| formula | symmetry | system | method | remark | result |
|---|---|---|---|---|---|
| amorphous Co67Nb16Ta10Fe7 | - | - | ML-r2SCAN | a learned potential made the glass | formation energy per atom 0.1 eV per atom |
| AsB2GeNb4 | P-6m2 | - | ML-r2SCAN | - | heat of formation -0.7 eV per atom |
| Y3Mo2Sb3 | P63/mcm | (10-12) surface | ML-r2SCAN | - | vacuum work function 3.5 eV |
| Pb(111) on ZrSi(111) (FeB structure) | - | - | ML-r²SCAN+rVV10 | this method failed a lab check | ideal work of separation 1.4 J/m2 |
| BaSi on 3C-SiC(110) | - | - | ML-r²SCAN with HSE06 band edges | this method failed a lab check | n-SBH 0.5 eV |
| H4LiPdTb | I-4m2 | - | ML-r2SCAN | - | shear modulus μ 42 GPa |
| LiO10Ta4 | P1 | - | ML-r²SCAN+U | - | average electron effective mass 2.0 m_e |
| CuPt2Sr4 | R-3m | - | ML-r2SCAN | - | shear modulus μ 17 GPa |
| cubic Cs2SnCl6(111)/cubic PbS(100) | - | - | ML-r²SCAN+rVV10 with HSE06 band edges | - | E_v(Cs2SnCl6) - E_v(PbS) -3.6 eV |
| InPd2Zn2 | C2/c | - | ML-r²SCAN+rVV10 | - | estimated bandgap energy 0.0 eV |
| CaCoC | P42/nnm | - | ML-r2SCAN | - | room-temperature resistivity 18 μΩ·cm |
| C6ON2S4F | Cmc21 | - | ML-r²SCAN+rVV10 | - | heat of formation 0.0 eV per atom |
| C26H32N4O8Zn | P-1 | - | ML-r²SCAN+rVV10 | - | average electron effective mass 9 m_e |
| K2Nb3SbO11 | P-1 | at 300 K | ML-r2SCAN | - | isotopically pure lattice thermal conductivity 1.8 W/m·K |
| Bi2H15U2 | P1 | - | ML-HSE06 | - | estimated bandgap energy 0.8 eV |
| AuO6SnSr3Zn | P-6c2 | - | ML-HSE06 | - | heat of formation -2.0 eV per atom |
| FHfN2Y | P-3m1 | - | ML-HSE06 | - | estimated bandgap energy 2.5 eV |
| amorphous Nb68Cu32 | - | - | ML-r2SCAN | a learned potential made the glass; the modulus is about 15% above a fully relaxed glass's | Young's modulus 108 GPa |
| Ba4O2Sb3 | P21/c | - | ML-r²SCAN+U | - | average electron effective mass 1.9 m_e |
| monoclinic Lu2WO6(100)/cubic GaSb(110) | - | - | ML-r²SCAN+rVV10 with HSE06 band edges | - | E_v(Lu2WO6) - E_v(GaSb) -3.9 eV |
| Y3Cu6Mg2 | Im-3m | Mg and Cu on each other's sites, charge: 0 | ML-r2SCAN | - | swap energy ΔE_swap for two nearby atoms 0.7 eV |
| CoN4TaZn3 | P-1 | - | ML-r2SCAN | - | shear modulus μ 45 GPa |
| junction between In0.5625Ga0.4375As0.875P0.125 and In0.0625Al0.5625Ga0.375As0.375Sb0.625, (110) orientation, at the in-plane lattice constant of InP | - | - | ML-HSE06 + spin-orbit coupling | this method failed a lab check | E_c(In0.0625Al0.5625Ga0.375As0.375Sb0.625) - E_c(In0.5625Ga0.4375As0.875P0.125) 0.9 eV |
| VRh3 contact on AlN(0001) | - | - | ML-r²SCAN with HSE06 band edges | this method failed a lab check | n-SBH 3.3 eV |